Estimates, from a fitted model

compound | ML-estimated volume modulus [GPa]
Cr2La2SiO8 158
PtSnYb2 79
BeSnO3 198
Al3Gd2Cr4C3 122
EuZnFe4As4 64
Tl2CS3 21.5
Tl2Te5 20.2
La3HfN5 129
Mn(CN)2 40.5
ZrEu6Si3C 47.3
Na2SiSe4 19.8
BaNi2Sb1.7P0.3 (I4/mmm, #139) 61
InCl3 13.4
NiCeN4Ge2 151
Gd0.95Sm0.05FeO3 184
Ba2Se 26.5
ZnRe2 255
AuYO3 141
Ti0.7Ge2.3Bi3O10.5 72
NaCrTi2O6 142
Ni0.29Zn0.71O 171
RhSr2F7 60
VHg2B2Ir5 232
Sn2TeSe 38.6
SCl2O 6.5
YbNa2F5 53
Cr2CS 171
Y0.92N0.08H1.88 (Fm-3m, #225) 82
Sr2Zn0.8Co0.2O2Cu2S2 80
MoSe2O6 33.6
WNbY3O10 153
HfFe2O4 147